- Ti₃Sc₂NiSb₃ (space group Imm2): ML-r²SCAN modulus of elasticity in shear 58 GPa
- La₄RuZn (space group F-43m): ML-r²SCAN modulus of elasticity in shear 15 GPa
- La₂CoSn₆ (space group Amm2): ML-r²SCAN modulus of elasticity in shear 39 GPa
- Y₃Zn₂SnPd₁₂Au₃ (space group I-4): ML-r²SCAN modulus of elasticity in shear 42 GPa